# Properties predicted by machine learning for known or invented materials (not calculations)

formula; space group; functional; interband contribution to ε2 at 0.75 eV
YGaSb₂ (yttrium gallium antimonide); #20; ML-r2SCAN+rVV10; 25
intermetallic Mg₂Au₃Zn; #123; ML-r2SCAN meta-GGA; 35
Al₅B₁₂ (aluminum boride); #191; ML-r2SCAN meta-GGA; 16
intermetallic YSc₁₁Pd; #12; ML-r2SCAN meta-GGA; 43
Co21Ag7Pd8; P4/mmm; ML-r2SCAN meta-GGA; 59
CaMn₃Ga₄O₁₂ (calcium manganese gallium oxide); #204; ML-r2SCAN+U; 2.3
UZn₂Ge₂ (uranium zinc germanide); #139; ML-r2SCAN meta-GGA; 39
Ca₂InSi₂ (calcium indium silicide); #127; ML-r2SCAN meta-GGA; 24
SrPt2MgSi; P4/nmm; ML-r2SCAN meta-GGA; 41
intermetallic LaPd₇Bi₂; #139; ML-r2SCAN meta-GGA; 33
In₂Si₄NiRu; #162; ML-r2SCAN meta-GGA; 29
CaSn2Sb; P4/mmm; ML-r2SCAN+rVV10; 74
intermetallic TaFe₇Co₂₄; #221; ML-r2SCAN meta-GGA; 56
intermetallic LaY₂MgCo; #123; ML-r2SCAN meta-GGA; 42
Ca₄CoGe₃ (calcium cobalt germanide); #25; ML-r2SCAN meta-GGA; 15
BaMgZn2Se; I4mm; ML-r2SCAN meta-GGA; 23